- SrSb2O4 (space group P42/mbc): ML-r2SCAN shifted to the HSE06 gap RI at 589 nm (polarization ⊥ c) 2.03
- SbRhV2O8 (space group I-4m2): ML-r2SCAN shifted to the HSE06 gap with spin–orbit coupling RI at 589 nm (polarization ⊥ c) 2.85
- RaCa2In2O6 (space group #139): ML-r2SCAN shifted to the HSE06 gap RI at 589 nm (polarization ⊥ c) 2.02
- La2AgPuO6 (space group #148): ML-r2SCAN shifted to the HSE06 gap RI at 589 nm (polarization ⊥ c) 2.44
- TiU(PO4)3 (space group R3c): ML-r2SCAN+U shifted to the HSE06 gap RI at 589 nm (polarization ⊥ c) 1.84
- Al5C3P (space group #194): ML-r2SCAN shifted to the HSE06 gap RI at 589 nm (polarization ⊥ c) 2.87
- calcium chloride (CaCl2) (space group #164): ML-r2SCAN+rVV10 shifted to the HSE06 gap RI at 589 nm (polarization ⊥ c) 1.69
- Cs2RbNa2PuMoBr12 (space group #160): ML-r2SCAN+U+rVV10 shifted to the HSE06 gap RI at 589 nm (polarization ⊥ c) 1.79
- Tl4InSbCl12 (space group #123): ML-r2SCAN+rVV10 shifted to the HSE06 gap RI at 589 nm (polarization ⊥ c) 2.08
- MnSe (space group R3m): ML-r2SCAN shifted to the HSE06 gap RI at 589 nm (polarization ⊥ c) 2.61
- MgWI6 (space group I-4): ML-r2SCAN+U shifted to the HSE06 gap RI at 589 nm (polarization ⊥ c) 2.25
- Sr3SeF3 (space group #148): ML-r2SCAN+rVV10 shifted to the HSE06 gap RI at 589 nm (polarization ⊥ c) 2.32
- NaBaSb (space group P63/mmc): ML-r2SCAN+rVV10 shifted to the HSE06 gap RI at 589 nm (polarization ⊥ c) 3.89
- potassium azide (KN3) (space group #140): ML-r2SCAN shifted to the HSE06 gap RI at 589 nm (polarization ⊥ c) 1.80
- BiGaO3 (space group #99): ML-r2SCAN shifted to the HSE06 gap RI at 589 nm (polarization ⊥ c) 2.39
- ScSnO2F (space group P4mm): ML-r2SCAN shifted to the HSE06 gap RI at 589 nm (polarization ⊥ c) 2.20
- kesterite-type copper zinc germanium selenide: ML-r2SCAN shifted to the HSE06 gap RI at 589 nm (polarization ⊥ c) 3.37
- Hf3MgCo8F24 (space group #164): ML-r2SCAN+rVV10 shifted to the HSE06 gap RI at 589 nm (polarization ⊥ c) 1.60
- bismuth sulfide (Bi2S3) (space group #164): ML-r2SCAN+rVV10 shifted to the HSE06 gap RI at 589 nm (polarization ⊥ c) 4.39
- Sr3Fe2B3Au3O15 (space group #131): ML-r2SCAN+U shifted to the HSE06 gap RI at 589 nm (polarization ⊥ c) 2.11
- gadolinium tantalate (GdTaO4) (space group #88): ML-r2SCAN shifted to the HSE06 gap RI at 589 nm (polarization ⊥ c) 2.09
- Ag6NbVSe8 (space group #115): ML-r2SCAN+rVV10 shifted to the HSE06 gap RI at 589 nm (polarization ⊥ c) 2.99
- LiSrScF6 (space group #163): ML-r2SCAN+U shifted to the HSE06 gap RI at 589 nm (polarization ⊥ c) 1.43
- GeBiO2At (space group #107): ML-r2SCAN shifted to the HSE06 gap with spin–orbit coupling RI at 589 nm (polarization ⊥ c) 3.55
- K2SnF6 (space group P-3m1): ML-r2SCAN shifted to the HSE06 gap RI at 589 nm (polarization ⊥ c) 1.45
- Ag2SnF6 (space group P-3m1): ML-r2SCAN shifted to the HSE06 gap RI at 589 nm (polarization ⊥ c) 1.61
- Tl3MgCd2Cl9 (space group #87): ML-r2SCAN+U+rVV10 shifted to the HSE06 gap RI at 589 nm (polarization ⊥ c) 2.01
- CsK2SbS4 (space group #121): ML-r2SCAN+rVV10 shifted to the HSE06 gap RI at 589 nm (polarization ⊥ c) 2.06
- sulfur trioxide (SO3) (space group #173): ML-r2SCAN shifted to the HSE06 gap RI at 589 nm (polarization ⊥ c) 1.63
- Fr2Ge(NH2)6 (space group P-3): ML-r2SCAN shifted to the HSE06 gap RI at 589 nm (polarization ⊥ c) 1.73
- HfH2Se (space group #160): ML-r2SCAN shifted to the HSE06 gap RI at 589 nm (polarization ⊥ c) 3.31
- MnFeBi2At2O4 (space group #107): ML-r2SCAN shifted to the HSE06 gap RI at 589 nm (polarization ⊥ c) 3.28